Al2CS in P-4m2, #115, Er_Al, growth conditions most conducive to defect formation
functional: ML-r2SCAN with HSE06 band edges
remark: further charges may be stable
charge-state 0 formation energy (E_F at the VB maximum): 2.5 eV

platinum diphosphide in Pa-3, #205, Se_P, growth conditions most conducive to defect formation
functional: ML-r2SCAN with HSE06 band edges
remark: further charges may be stable
charge-state 0 formation energy (E_F at the VB maximum): 1.3 eV